compound, symmetry, case, theory, result
orthorhombic ZnMnAlS4, Imma, (010) surface plane, ML-vdW-DF3-opt2, work function 5.69 eV
a-SiO2-Al2O3-MgO-Y2O3 (molar ratio 61.7:12.6:24:1.7), -, -, an ML model of a learned potential, ρ_mass 2.56 g/cc